Rough figures, taken from calculations and perturbed at random.

Result for a LaRh (010)/ThNi<sub>2</sub> (10-11) stack, approximate r2SCAN+rVV10 level, interface separation energy: about 1.6 J m-2.
Note on a Cs<sub>2</sub>TeCl<sub>6</sub> (100)/Bi<sub>2</sub>TeO<sub>6</sub> (010) stack: interface separation energy with approximate r2SCAN+rVV10 is about 0.44 J m-2.
For reference, the approximate r2SCAN+rVV10 interface separation energy for a Hf<sub>3</sub>Al<sub>3</sub>C<sub>5</sub> (0001)/NiSi (111) stack is about 3.88 J m-2.
Q: What is the approximate r2SCAN+rVV10 interface separation energy for a SrNb<sub>4</sub>O<sub>6</sub> (001)/IrO<sub>2</sub> (110) stack? A: about 2.53 J m-2.
Approximate r2SCAN+rVV10 puts the interface separation energy for a LiPd (0001)/Bi<sub>2</sub>Se<sub>3</sub> (0001) stack (remark: this method failed a lab check: work of separation) at about 1.50 J m-2.
Modelling I4/mmm NbPd3(001) on P-4m2 AlGaAs2(001) [zincblende (100)] (remark: this method failed a lab check: work of separation) with approximate r2SCAN+rVV10, one finds that the interface separation energy is 3.08 J m-2.
